Q: What does ML-r²SCAN give for Ni4Pt4S7Cl8O (space group P4/mmm)?
A: The r²SCAN energy gap without spin-orbit interaction is 0.64 eV.

Q: What does ML-r²SCAN give for Pb2US4Br (space group C2/m)?
A: The r²SCAN energy gap without spin-orbit interaction is 1.13 eV.

Task: estimate the ML-r²SCAN result for BeLi₂O₂ (space group P2, no. 3).
Answer: r²SCAN energy gap without spin-orbit interaction 6.03 eV

Q: What does ML-r²SCAN give for Al₃As₃MgTe (space group Pmc2₁, no. 26)?
A: The r²SCAN energy gap without spin-orbit interaction is 1.93 eV.

Task: estimate the ML-r²SCAN result for Mg2ZnAlN3 (space group P63/mmc).
Answer: r²SCAN energy gap without spin-orbit interaction 1.36 eV

Q: What does ML-r²SCAN give for LiMoO₃ (space group P1̄, no. 2)?
A: The r²SCAN energy gap without spin-orbit interaction is 1.29 eV.

Task: estimate the ML-r²SCAN result for Ba₃Br₁₆Ra₃Sr₂ (space group I2₁2₁2₁, no. 24).
Answer: r²SCAN energy gap without spin-orbit interaction 4.90 eV

Task: estimate the ML-r²SCAN result for Al₂BeGeO₆ (space group Pnma, no. 62).
Answer: r²SCAN energy gap without spin-orbit interaction 5.36 eV

Task: estimate the ML-r²SCAN result for Rb20ZnBr3Cl19 (space group Pnma).
Answer: r²SCAN energy gap without spin-orbit interaction 4.74 eV

Q: What does ML-r²SCAN give for La2Te5O13 (space group P-1)?
A: The r²SCAN energy gap without spin-orbit interaction is 3.57 eV.

Q: What does ML-r²SCAN give for P5H7N3OS2 (space group P-1)?
A: The r²SCAN energy gap without spin-orbit interaction is 3.79 eV.

Task: estimate the ML-r²SCAN result for double perovskite CrMn₂O₆Sb.
Answer: r²SCAN energy gap without spin-orbit interaction 2.21 eV